Within ML-DFT (r2SCAN), rhombohedral Ca₂Pd₃P (space group R3̄m, No. 166) is found to have a states at Fermi level of 0.43 per eV per atom.